Approximate values: calculated results with some random noise added.

In approximate r2SCAN meta-GGA, the monovacancy formation energy associated with migration of the Ta(Ti)–V(Ti) pair in hcp titanium (P63/mmc, No. 194) is about 2.29 eV.
If you need the site-energy difference ΔE (In0.5Al0.5P interior − In0.5Ga0.5P interior) for iron incorporated on aluminum, gallium or indium sites at the interface between In0.5Al0.5P and the In0.5Ga0.5P(001) substrate (1.55×10¹⁴ per cm²), approximate r2SCAN meta-GGA gives about 0.09 eV.
We consider Al on Si's site next to C on Si's site in 4H-SiC (P63mc), for which the approximate HSE06 hybrid DFT complex binding energy for neutral pair from neutral constituents (isolated defects minus complex) is 0.0 eV.
For a system consisting of a Mg atom occupying a B lattice site neighboring a Mg atom occupying a B lattice site in h-boron nitride (P63/mmc, No. 194) (remark: the host may rearrange around Mg_B–Mg_B(+1); Mg_B–Mg_B can rearrange into a lower defect), the approximate r2SCAN meta-GGA ε(+/0) − E_v is about 0.96 eV.
Turning to a C atom occupying an O lattice site neighboring a Si atom occupying a Hf lattice site in ferroelectric orthorhombic hafnium oxide, the approximate r2SCAN meta-GGA relative energy of the most stable configuration found at 4.0 Å separation (q = -2, closest pair set to zero) amounts to about 0.73 eV.
The approximate r2SCAN meta-GGA dopant energy at the interface relative to that in bulk GaN for Mg_Ga or Mg_In at the In0.25Ga0.75N/GaN(0001) interface (2.85×10¹⁴ per cm²) is about -0.1 eV.
Approximate r2SCAN with HSE06 band edges Schottky barrier height for electrons for the AuPb2/GaN(000-1) contact (remark: this method failed its lab check): about 1.89 eV.
The approximate r2SCAN with HSE06 band edges number for the Schottky barrier height for electrons of the Ta5Si3/InAs(001) contact (remark: this method failed its lab check) is about -0.35 eV.
Within the approximate PBE0 approximation, the ε(+/0) − E_v for a Zn atom occupying a Ga lattice site neighboring a Zr atom occupying a Ga lattice site in β-gallium oxide takes the value about 0.50 eV.
The valence band offset E_v(BN) − E_v(GeO2) that approximate r2SCAN+rVV10 with HSE06 band edges assigns to zinc-blende BN(110) on a tetragonal GeO2(110) substrate is about 2.46 eV.
What does approximate r2SCAN+rVV10 with HSE06 band edges give for the Schottky barrier height for electrons of Fm-3m Au(100) on I4/mmm Ca4Bi2O(001) (remark: this method failed a lab check: a barrier's change between two metals on one substrate)? 0.78 eV.
Modelling a La atom occupying a Zr lattice site neighboring a H interstitial in HfZrO4 (HZO) (Pc, No. 7, an ordered alloy) with approximate r2SCAN meta-GGA, one finds that the complex binding energy for (La(Zr)-H(i))²⁻ formed from La(Zr)⁻ + H(i)⁻ (isolated defects minus complex) is about 0.1 eV.
Q: What is the approximate HSE06 + SOC change in n-type Schottky barrier height for Sb-doped a-Ti0.50Si0.50/Si contact sample 11 (dopant on Si site 1, layer 1, coordination: 3 Ti + 3 Si)? A: -0.04 eV.
Modelling the Bi-on-As substitutional defect at the interface of Al0.25Ga0.75As on (001)-oriented GaAs (1.56×10¹⁴ per cm²) with approximate HSE06 hybrid DFT, one finds that the site-energy difference ΔE (Al0.25Ga0.75As interior − GaAs interior) is about 0.05 eV.
For the three-dimensional migration energy of Ti migration by the vacancy mechanism in ZnSe (F-43m, zinc-blende, on Zn's site, paired with a vacancy of Zn, charge 0), approximate r2SCAN meta-GGA yields 0.98 eV.
